Estimates, from a fitted model

Mg2Se7Ta2 is associated with an ML-estimated formation enthalpy of -1.0 eV/atom.
// Mg2Ge0.69Si0.31: ML-estimated coefficient of thermal conductivity is 0.055 W/(cm K)
- FeMnCoO5: ML-estimated forbidden gap ~ 1.44 eV
RT ML-estimated mean atomic volume of KMoPO6: 14.4 Å^3
Caption: TiSiO4 unit cell. ML-estimated shear modulus: 68 gigapascals.
We study NiGaO2, whose ML-estimated elastic constant C33 is 390 GPa.
# room-temperature ML-estimated volume per atom for H26Ir4I12O15
value = '16.70 Å³'
Right, the ML-estimated atomic volume of Mo2H4C6S4Cl5 is 17.95 Å³/atom.
At room temperature the ML-estimated elastic stiffness c_44 of YB2Rh2C (space group I4/mmm, no. 139) is approximately 34.5 GPa.
The room-temperature ML-estimated band gap for ScPSe4 is approximately 1.79 eV.
Ti3Ge (Pm-3n, no. 223) (RT): ML-estimated atomic volume = 16.1 Å³ per atom
TiVTa: ML-estimated shear modulus = 42.2 GPa
Re: ML-estimated Debye temperature Θ_D of Ca0.3Sr0.7Pd3Si
It's 250 K.
Panel (b): Mo0.69PbW0.31O4, room-temperature ML-estimated band gap 3.49 eV.
The room-temperature ML-estimated formation enthalpy in W8O23 is -2.16 eV atom⁻¹.
material=Sr2LiAlSn2, property=ML-estimated Debye temperature, value=270 K